Q: What does an ML model of a dielectric-dependent hybrid+SOC give for PbZr0.75Ti0.25O3/KNbO3 on KTa0.75Sb0.25O3(001) (remark: this method failed a lab check)?
A: The E<sub>c</sub>(KNbO<sub>3</sub>) - E<sub>c</sub>(PbZr<sub>0.75</sub>Ti<sub>0.25</sub>O<sub>3</sub>) is -1.13 eV.

Q: What does an ML model of a dielectric-dependent hybrid+SOC give for the β-Al<sub>0.5</sub>In<sub>0.25</sub>Ga<sub>1.25</sub>O<sub>3</sub>/β-Ga<sub>0.5</sub>Al<sub>1.5</sub>O<sub>3</sub> heterojunction, (001) orientation, at the in-plane lattice constant of β-In<sub>0.5</sub>Ga<sub>1.5</sub>O<sub>3</sub> (remark: this method failed a lab check)?
A: The E<sub>c</sub>(β-Al<sub>1.5</sub>Ga<sub>0.5</sub>O<sub>3</sub>) - E<sub>c</sub>(β-Al<sub>0.5</sub>In<sub>0.25</sub>Ga<sub>1.25</sub>O<sub>3</sub>) is 0.91 eV.